ML estimates

When Ba2V3O9 in Cc, No. 9 is calculated with ML-r2SCAN, the mean electron mass is 7.0 m_e.
We ran ML-r2SCAN+rVV10 on H6Pt2NF11 in P-1, No. 2 and found that its hole mass is 13.6 m_e.